Estimates, from a fitted model

For each compound: ML-estimated E_g [electron-volts]; ML-estimated shear modulus [GPa]; ML-estimated Young's modulus [GPa]
Pb2.47Sn0.53O4 = 2.53 25.7 65
Mg0.94Ca0.06O = 7.50 119 280
Mg2.7Zn0.3P2 = 1.94 35.9 90
Cu6GeWO8 (#186) = 1.66 27.9 71
LiZrCu3S4 (P-43m) = 2.61 24.1 63
Bi2Te2.9S0.1 = 0.19 18.6 47
Cu0.55Ga0.8Ge0.2S2 = 2.25 31.0 79
AgSr9SbI6O9 = 3.22 20.0 51
Ag0.08Li0.92Cu3TiS4 = 2.15 24.3 63
Rb2Fe0.1Ni0.9O2 = 2.34 11.2 30
AgZn2AlS4 = 3.25 27.5 75
BiAg2KS3 = 1.55 13.0 34
SnK2I4Cl2 = 1.79 5.3 14
InSb0.2P0.8 = 0.91 30.4 77
Cr1.88B0.12O3 = 3.05 121 300
Si0.9C0.1 = 0.92 75 180